Estimated by a model fitted to DFT

According to surrogate r²SCAN+rVV10, the orthorhombic Sb2Se3 (100)/cubic Na2Se (110) interface has a work of separation of 0.3 J/m².

According to surrogate r²SCAN+rVV10, the cubic YH2 (110)/hexagonal Na3As (10-10) interface (remark: this method failed a lab check: work of separation) has a work of separation of 0.86 J/m².

According to surrogate r²SCAN+rVV10, the hexagonal Ta2AlC (0001)/cubic HoTl (111) interface has a work of separation of 3.24 J/m².

At the surrogate r²SCAN+rVV10 level, P43212 ZnP2(001) on Pm-3m CsHgF3(100) shows a work of separation of 1.24 J/m².

At the surrogate r²SCAN+rVV10 level, the hexagonal LaCu2 (0001)/tetragonal Bi2O2Se (103) interface (remark: this method failed a lab check: work of separation) shows a work of separation of 2.68 J/m².

At the surrogate r²SCAN+rVV10 level, P-6m2 MoP(10-10) on R-3m NaInSe2(10-11) (remark: this method failed a lab check: work of separation) shows a work of separation of 0.52 J/m².

At the surrogate r²SCAN+rVV10 level, the orthorhombic CoGe2 (110)/cubic perovskite RbGeI3 (110) interface (remark: this method failed a lab check: work of separation) shows a work of separation of 0.73 J/m².

At the surrogate r²SCAN+rVV10 level, the cubic Laves phase YPt2 (111)/cubic Li2S (111) interface (remark: this method failed a lab check: work of separation) shows a work of separation of 1.19 J/m².

According to surrogate r²SCAN+rVV10, the face-centered cubic Au (111)/cubic perovskite SrMnO3 (111) interface (remark: this method failed a lab check: work of separation) has a work of separation of 1.11 J/m².

At the surrogate r²SCAN+rVV10 level, the monoclinic Nb2Se (001)/β-Co (111) interface shows a work of separation of 2.21 J/m².

At the surrogate r²SCAN+rVV10 level, the trigonal Si3N4 (10-10)/cubic LiBr (100) interface shows a work of separation of 0.99 J/m².

According to surrogate r²SCAN+rVV10, the hexagonal Be (10-11)/rhombohedral Ba2NF (01-12) interface (remark: this method failed a lab check: work of separation) has a work of separation of 0.72 J/m².

According to surrogate r²SCAN+rVV10, I-42d ZnGeP2(100) on P63mc MgTe(11-20) has a work of separation of 0.79 J/m².

According to surrogate r²SCAN+rVV10, the cubic V3Si (100)/rhombohedral BaNiF6 (11-20) interface (remark: this method failed a lab check: work of separation) has a work of separation of 3.62 J/m².

According to surrogate r²SCAN+rVV10, R-3c Ni3C(10-14) on P63/mmc Tb(10-11) has a work of separation of 4.44 J/m².

According to surrogate r²SCAN+rVV10, Pm-3m VIr3(111) on Im-3m Ta(110) has a work of separation of 5.86 J/m².